Learned estimates of DFT results for possibly hypothetical materials (not simulated directly).

| Compound | Symmetry | Method | Theoretical maximum power conversion efficiency of a 0.5 μm thick solar cell from direct absorption [%] |
|---|---|---|---|
| KLiCdI2BrF | P1, No. 1 | ML-r2SCAN shifted to the HSE06 gap | 0 |
| Ta4SeTe9I4 | P4/mmm, No. 123 | ML-r2SCAN+rVV10 shifted to the HSE06 gap | 19 |
| CsSiO2F | P21/m | ML-r2SCAN shifted to the HSE06 gap | 0 |
| RaTa2O6 | P-31m, No. 162 | ML-r2SCAN shifted to the HSE06 gap | 0 |
| BiGaSn2Te5 | Cmc21 | ML-r2SCAN shifted to the HSE06 gap + SOC | 17 |
| Ni10H14B2Cl4N2O4Pt | P-1, No. 2 | ML-r2SCAN+rVV10 shifted to the HSE06 gap | 2 |
| Y6WO12 | R-3, No. 148 | ML-r2SCAN+rVV10 shifted to the HSE06 gap | 0 |
| Cd10H5Ag2As3O4 | P-1, No. 2 | ML-r2SCAN+rVV10 shifted to the HSE06 gap | 15 |